{"compound": "C10H14LiN5O3", "space_group": "P-1", "method": "ML-r²SCAN+rVV10", "effective mass of a hole (m*h) [m₀]": 11.2}
{"compound": "PtY6I10", "space_group": "P-1", "method": "ML-r²SCAN+rVV10", "effective mass of a hole (m*h) [m₀]": 1.37}
{"compound": "C11H18INO", "space_group": "P-1", "method": "ML-r2SCAN", "effective mass of a hole (m*h) [m₀]": 9.9}
{"compound": "Ru(IO3)3", "space_group": "P63", "method": "ML-r2SCAN", "effective mass of a hole (m*h) [m₀]": 12.1}
{"compound": "LiIn(SeO3)2", "space_group": "P1", "method": "ML-r2SCAN", "effective mass of a hole (m*h) [m₀]": 3.6}
{"compound": "TcNiAcO6", "space_group": "P312", "method": "ML-r²SCAN+U", "effective mass of a hole (m*h) [m₀]": 3.7}
{"compound": "InMoS3", "space_group": "C2/m", "method": "ML-r²SCAN+rVV10", "effective mass of a hole (m*h) [m₀]": 1.76}
{"compound": "VCr4CuS8", "space_group": "F-43m", "method": "ML-r2SCAN", "effective mass of a hole (m*h) [m₀]": 2.19}
{"compound": "TcTlKBr6", "space_group": "P-31c", "method": "ML-r²SCAN+rVV10", "effective mass of a hole (m*h) [m₀]": 3.5}
{"compound": "C2H10Br2N4OSe2", "space_group": "P2/c", "method": "ML-r²SCAN+rVV10", "effective mass of a hole (m*h) [m₀]": 3.6}
{"compound": "VAlLa3O7", "space_group": "P6_3", "method": "ML-r²SCAN+rVV10", "effective mass of a hole (m*h) [m₀]": 8.1}
{"compound": "C17H19ClN2Se", "space_group": "Pc", "method": "ML-r²SCAN+rVV10", "effective mass of a hole (m*h) [m₀]": 9.5}
{"compound": "La3As5O12", "space_group": "I-43m", "method": "ML-r2SCAN", "effective mass of a hole (m*h) [m₀]": 9.6}
{"compound": "PbSO2Cl", "space_group": "Cmcm", "method": "ML-r2SCAN", "effective mass of a hole (m*h) [m₀]": 1.52}
{"compound": "C22H28N2O2S2", "space_group": "C2", "method": "ML-r²SCAN+rVV10", "effective mass of a hole (m*h) [m₀]": 8.6}
{"compound": "Sr2CaAs2", "space_group": "Cmc21", "method": "ML-r²SCAN+rVV10", "effective mass of a hole (m*h) [m₀]": 1.13}
{"compound": "HgInGaS4", "space_group": "P-4m2", "method": "ML-r²SCAN+rVV10", "effective mass of a hole (m*h) [m₀]": 0.99}
{"compound": "SnTiSr2O6", "space_group": "Fm-3m", "method": "ML-r2SCAN", "effective mass of a hole (m*h) [m₀]": 1.81}
{"compound": "double perovskite SnMgLa2O6", "method": "ML-r²SCAN+rVV10", "effective mass of a hole (m*h) [m₀]": 2.52}
{"compound": "Cu3H15C10S6I2N4", "space_group": "Imm2", "method": "ML-r²SCAN+rVV10", "effective mass of a hole (m*h) [m₀]": 4.4}
{"compound": "PuY2Li3Te6", "space_group": "C2/m", "method": "ML-r²SCAN+rVV10", "effective mass of a hole (m*h) [m₀]": 0.89}
{"compound": "Hg2Ba9Te9", "space_group": "Pc", "method": "ML-r²SCAN+rVV10", "effective mass of a hole (m*h) [m₀]": 1.79}
{"compound": "SnHgAg2SeS3", "space_group": "Cm", "method": "ML-HSE06+SOC", "effective mass of a hole (m*h) [m₀]": 0.74}
{"compound": "PdZnY3F11", "space_group": "P1", "method": "ML-r2SCAN", "effective mass of a hole (m*h) [m₀]": 15.3}